Estimated by a model fitted to DFT

[surrogate r2SCAN+rVV10] CaTiO3(010) [Pnma] on a Bi2Te3(0001) [R-3m] substrate: work of separation W_sep = 0.4 J m-2
[surrogate r2SCAN+rVV10] P42/mnm GeO2(110) on I-42d AgAlSe2(101): work of separation W_sep = 1.2 J m-2
[surrogate r2SCAN+rVV10] Co2B(101) [I4/mcm] on an AgScO2(01-12) [R-3m] substrate (remark: this method failed a lab check: work of separation): work of separation W_sep = 1.6 J m-2
[surrogate r2SCAN+rVV10] IrO2(101) [P42/mnm] on a MgAu(111) [Pm-3m] substrate: work of separation W_sep = 2.8 J m-2
[surrogate r2SCAN+rVV10] FeNi3(110) [Pm-3m] on an YbIn(110) [Pm-3m] substrate: work of separation W_sep = 2.6 J m-2
[surrogate r2SCAN+rVV10] Sc(0001) deposited on NiGe(210) (remark: this method has passed no lab check, and failed one on pairs that react): work of separation W_sep = 3.2 J m-2
[surrogate r2SCAN+rVV10] Zn(0001) deposited on Ni2Si(210) (remark: this method has passed no lab check, and failed one on pairs that react): work of separation W_sep = 2.3 J m-2
[surrogate r2SCAN+rVV10] BaWO4(101) [I41/a] on a KrF2(101) [I4/mmm] substrate: work of separation W_sep = 0.3 J m-2
[surrogate r2SCAN+rVV10] Pt2Si(112) [I4/mmm] on a Pd2Ge(10-10) [P-62m] substrate: work of separation W_sep = 2.9 J m-2
[surrogate r2SCAN+rVV10] CrB(021) [Cmcm] on a SiO2(101) [I-42d] substrate (remark: this method failed a lab check: work of separation): work of separation W_sep = 2.4 J m-2
[surrogate r2SCAN+rVV10] RuAl(111) [Pm-3m] on a Ni3Se2(11-20) [R32] substrate: work of separation W_sep = 4.2 J m-2
[surrogate r2SCAN+rVV10] P-6m2 WN(10-10) on Pm-3m SrMg(110): work of separation W_sep = 2.1 J m-2